# Output of a DFT surrogate

Task: estimate the ML-DFT (r2SCAN) result for melt-quenched amorphous SiTiOx (Si:Ti = 89:11) (remark: a learned potential made the glass).
Answer: static dielectric constant 4.30

Q: What does ML-r2SCAN+rVV10 with HSE06 band edges give for La(111) deposited on MgF₂(100)?
A: The electron barrier is 1.72 eV.

Task: estimate the ML-DFT (r2SCAN) result for amorphous Al59La41 oxide (remark: a learned potential made the glass).
Answer: formation energy -3.37 eV/atom

Task: estimate the ML-DFT (r2SCAN) result for Fe₂IrZn in P4/mmm.
Answer: plasma frequency 4.97 eV

Task: estimate the ML-hybrid DFT (HSE06) result for melt-quenched amorphous Si₀.₈₄Ti₀.₀₉La₀.₀₇Ox (remark: a learned potential made the glass).
Answer: predicted gap with tail states 5.15 eV

Q: What does ML-DFT (r2SCAN) give for YSc₃Zn₈Pd₃ in Cmmm?
A: The plasma energy in r2SCAN is 3.76 eV.

Task: estimate the ML-DFT (r2SCAN) result for the (011̄2) surface plane of Mn₃ZrC₂ in R3̄m.
Answer: surface energy 1.90 J/m2

Task: estimate the ML-DFT (r2SCAN) result for the Li_Tl + Tl_Li antisite pair in Li₂Tl in Cmcm (charge: 0).
Answer: energy to exchange two nearby atoms 0.58 eV

Q: What does an ML model of a dielectric-dependent hybrid with spin–orbit coupling give for Ba0.5Pb0.5HfO3/PbTiO3 on LaGaO3(001) (remark: this method failed a lab check)?
A: The electron barrier from the first layer into the second is -1.08 eV.

Q: What does ML-HSE06 with spin–orbit coupling give for In0.25Al0.375Ga0.375N/InN on GaN(10−10) (remark: this method failed a lab check)?
A: The hole barrier from the first layer into the second is -0.76 eV.

Q: What does ML-r2SCAN+U give for FeAu₂GaN₄ in F4̄3m?
A: The plasma frequency is 2.49 eV.

Q: What does ML-DFT (r2SCAN) give for Sr₂BN₂Cl in R3̄m (absolute temperature 300 K)?
A: The isotopically pure lattice thermal conductivity is 5.0 W/(m K).

Q: What does ML-DFT (r2SCAN) give for Ca2Pt3In in P-3m1?
A: The shear modulus is 27.7 GPa.

Q: What does ML-DFT-PBEsol give for YSc₄Pd₅ in P4/mmm?
A: The phonon-limited resistivity at 300 K is 14.1 μΩ cm.

Q: What does ML-DFT-PBEsol give for La₄Os₁₂Ir₃As₄₉ in R3̄?
A: The shear modulus is 92 GPa.

Q: What does ML-r2SCAN+rVV10 give for Sb(0001) deposited on HfSiO₄(100) (remark: this method failed a lab check)?
A: The work of separation is 0.35 J/m².

Q: What does ML-DFT (r2SCAN) give for an amorphous SiO₂/HfO₂ stack with an oxide layer whose cations are 75% vanadium and 25% indium (remark: a learned potential made the glass; this method failed a lab check; the HfO2 is largely crystalline)?
A: The threshold shift is -0.179 V.

Task: estimate the ML-DFT (r2SCAN) result for La₃Fe₂N₆ in I4/mmm.
Answer: shear modulus 75 GPa

Q: What does ML-r2SCAN+rVV10 with HSE06 band edges give for the Bi₂Te₃ monolayer/Pd(110) interface (remark: this method failed a lab check)?
A: The electron barrier is -0.34 eV.

Q: What does ML-DFT (r2SCAN) give for the La_W + W_La antisite pair in La₂WO₆ in C2/c (charge: 0)?
A: The energy to exchange two nearby atoms is 3.54 eV.

Task: estimate the ML-DFT (r2SCAN) result for AgRe on amorphous Al2O3 (remark: a learned potential made the glass).
Answer: unrelaxed work of separation 0.61 J/m²

Q: What does ML-DFT (r2SCAN) give for amorphous Zr69Ta31 (remark: a learned potential made the glass)?
A: The formation energy is 0.18 eV/atom.

Q: What does ML-hybrid DFT (HSE06) give for a silver vacancy defect (v(Ag)) in stannite-type Ag₂ZnGeSe₄ (remark: further charges may be stable)?
A: The transition level above valence band (0/-1) is 0.07 eV.

Task: estimate the ML-DFT (r2SCAN) result for the (102) surface plane of Ni₃IrSb₈ in P2/m.
Answer: work function 4.67 eV